{"formula": "Lu3Si5 in contact with ZnS(001)", "xc": "ML-r2SCAN with HSE06 band edges", "remark": "this method failed a lab check", "n-type barrier height [eV]": 0.9}
{"formula": "In0.1875Ga0.8125As0.25Sb0.75/InP interface on a (001) GaSb substrate", "xc": "ML-HSE06 with spin–orbit coupling", "remark": "this method failed a lab check", "CBM of InP relative to In0.1875Ga0.8125As0.25Sb0.75 [eV]": -0.1}
{"formula": "Cs7AgSi8", "sg": "Pa-3", "xc": "ML-r2SCAN+rVV10", "shear modulus [GPa]": 7}
{"formula": "TlMo2PbF8", "sg": "P2/m", "xc": "ML-r2SCAN", "E_f [eV/atom]": -2.5}
{"formula": "La3AsTe6", "sg": "Cmc21", "case": "N on Te's site", "xc": "ML-DD-RSH-CAM", "remark": "further charges may be stable", "charge-state transition level (1-/0) referenced to the VBM [eV]": 0.2}
{"formula": "ScZn3", "sg": "Pm-3m", "case": "zinc diffusion via vacancies, path: the easiest", "xc": "ML-r2SCAN on a learned potential's paths", "E_mig [eV]": 0.4}
{"formula": "Mg2AuAlS4", "sg": "I-42m", "xc": "ML-DD-RSH-CAM with spin-orbit coupling", "estimated band-gap energy [eV]": 3.7}
{"formula": "amorphous As0.55Sb0.17S0.28", "xc": "ML-r2SCAN with HSE06's shift", "remark": "a learned potential made the glass; this method failed a lab check", "estimated Tauc gap [eV]": 1.0}
{"formula": "Zr6FeAl2 in contact with α-Ga2O3(11-20)", "xc": "ML-r2SCAN with HSE06 band edges", "remark": "this method failed a lab check", "n-type barrier height [eV]": 0.2}
{"formula": "Cu3VS4", "sg": "P-43m", "case": "Br_{S} center", "xc": "ML-HSE06", "remark": "further charges may be stable", "charge-state transition level (1-/0) referenced to the VBM [eV]": 1.5}
{"formula": "Rb2HgCl2F2", "sg": "I4/mmm", "xc": "ML-r2SCAN+rVV10", "E_f [eV/atom]": -2.1}
{"formula": "BaMgB2O5", "sg": "P21/c", "case": "I_{O} center, in the growth that favours it most", "xc": "ML-r2SCAN with HSE06 band edges", "remark": "further charges may be stable", "formation energy (E_F = E_g/2) [eV]": 2.7}
{"formula": "NiGe3", "sg": "P4/mmm", "case": "(214) surface", "xc": "an ML model of the study of adsorption in HSE06 (starting from r2SCAN's structures)", "energy of hydrogen adsorption with the Heyd–Scuseria–Ernzerhof (HSE06) functional [eV]": 0.1}
{"formula": "Ni5GaP", "sg": "P4/mmm", "xc": "ML-PBEsol", "bulk elastic modulus [GPa]": 213}
{"formula": "C12H18Cu4I4N4", "sg": "P-1", "xc": "ML-r2SCAN+rVV10", "shear modulus [GPa]": 7}
{"formula": "PtSnSe", "sg": "Pca21", "case": "H_{i} center", "xc": "ML-DD-RSH-CAM", "remark": "further charges may be stable", "charge-state transition level (0/1+) referenced to the VBM [eV]": 0.5}
{"formula": "β-Ga2O3/β-AlGaO3 on β-In0.25Ga1.75O3(010)", "xc": "an ML model of a dielectric-dependent hybrid with spin–orbit coupling", "remark": "this method failed a lab check", "VBM of β-Ga2O3 relative to β-AlGaO3 [eV]": 0.0}
{"formula": "Sc2B2Sb", "sg": "P-6m2", "xc": "ML-r2SCAN", "bulk elastic modulus [GPa]": 118}
{"formula": "bilayer TaIrTe4", "xc": "ML-r2SCAN+rVV10", "remark": "this method failed a lab check", "W_sep [J/m2]": 0.35}
{"formula": "TiTaPdCu", "sg": "P2/m", "xc": "ML-r2SCAN", "E_f [eV/atom]": -0.2}
{"formula": "(101)-oriented TaWMoSn surface", "sg": "Pmmm", "xc": "ML-r2SCAN", "work function φ [eV]": 4.3}
{"formula": "interface between PtSb and a-HfO2", "xc": "ML-r2SCAN", "remark": "a learned potential made the glass; this method failed a lab check", "effective workfunction Φ_eff [eV]": 4.8}
{"formula": "(111)-oriented NaAg3Sc4S8 surface", "sg": "Pm-3", "case": "from the bulk band edges", "xc": "ML-HSE06", "IP [eV]": 5.5}
{"formula": "β-In0.25Al0.75GaO3/β-Ga1.5Al0.5O3 interface on a (−201) β-Al0.25Ga1.75O3 substrate", "xc": "an ML model of a dielectric-dependent hybrid with spin–orbit coupling", "remark": "this method failed a lab check", "VBM of β-Al0.75In0.25GaO3 relative to β-Al0.5Ga1.5O3 [eV]": 0.1}